Learned estimates of DFT results (not first-principles results):

When the Al₀.₃₇₅In₀.₆₂₅As/Hg₀.₅₆₂₅Zn₀.₄₃₇₅S₀.₈₁₂₅Te₀.₁₈₇₅ heterojunction, strained to InP (110) is calculated with ML-HSE06 + SOC (remark: this method failed a lab check), the electron barrier from the first layer into the second layer is -0.68 eV.

When the Ge₀.₉₀₆₂₅Si₀.₀₉₃₇₅/Sn heterojunction, strained to InP (001) is calculated with ML-HSE06 + SOC (remark: this method failed a lab check), the electron barrier from the first layer into the second layer is 0.38 eV.

When the Sn₀.₀₃₁₂₅Si₀.₉₆₈₇₅/Ge₀.₂₁₈₇₅Si₀.₇₈₁₂₅ heterojunction, strained to Ge₀.₉₆₈₇₅Sn₀.₀₃₁₂₅ (001) is calculated with ML-HSE06 + SOC (remark: this method failed a lab check), the electron barrier from the first layer into the second layer is 0.10 eV.

We ran ML-HSE06 + SOC on the In₀.₁₈₇₅Al₀.₀₆₂₅Ga₀.₇₅As/In₀.₆₂₅Ga₀.₃₇₅As₀.₁₂₅P₀.₈₇₅ heterojunction, strained to InP (001) (remark: this method failed a lab check) and found that its electron barrier from the first layer into the second layer is 0.20 eV.

We ran ML-HSE06 + SOC on In0.1875Al0.8125As/Al0.125Ga0.875As0.875P0.125 on In0.4375Al0.5625P(001) (remark: this method failed a lab check) and found that its electron barrier from the first layer into the second layer is 0.01 eV.

When the GaAs/Ga₀.₈₁₂₅Al₀.₁₈₇₅As heterojunction, strained to In₀.₃Ga₀.₇As (001) is calculated with ML-HSE06 + SOC (remark: this method failed a lab check), the electron barrier from the first layer into the second layer is 0.13 eV.

We ran ML-HSE06 + SOC on the Al₀.₂₅In₀.₇₅P/In₀.₈₇₅Ga₀.₁₂₅As₀.₈₇₅Sb₀.₁₂₅ heterojunction, strained to AlAs₀.₃₁₂₅Sb₀.₆₈₇₅ (001) (remark: this method failed a lab check) and found that its electron barrier from the first layer into the second layer is -0.75 eV.

When the Ga₀.₅₆₂₅In₀.₄₃₇₅P/Ga₀.₈₁₂₅In₀.₁₈₇₅As heterojunction, strained to AlAs₀.₄₃₇₅P₀.₅₆₂₅ (001) is calculated with ML-HSE06 + SOC (remark: this method failed a lab check), the electron barrier from the first layer into the second layer is -0.36 eV.

We ran ML-HSE06 + SOC on the Ga₀.₆₈₇₅Al₀.₃₁₂₅As/Al₀.₁₈₇₅Ga₀.₈₁₂₅As₀.₂₅P₀.₇₅ heterojunction, strained to GaAs (001) (remark: this method failed a lab check) and found that its electron barrier from the first layer into the second layer is -0.14 eV.

When In0.25Al0.75As0.75Sb0.25/Hg0.375Cd0.625S0.25Te0.75 on In0.25Ga0.75As(001) is calculated with ML-HSE06 + SOC (remark: this method failed a lab check), the electron barrier from the first layer into the second layer is -0.88 eV.

We ran ML-HSE06 + SOC on the Ga₀.₁₈₇₅In₀.₈₁₂₅As/AlSb₀.₅As₀.₅ heterojunction, strained to InAs (001) (remark: this method failed a lab check) and found that its electron barrier from the first layer into the second layer is 1.05 eV.

When the AlSb₀.₇₅P₀.₂₅/Ge heterojunction, strained to InP (001) is calculated with ML-HSE06 + SOC (remark: this method failed a lab check), the electron barrier from the first layer into the second layer is -0.50 eV.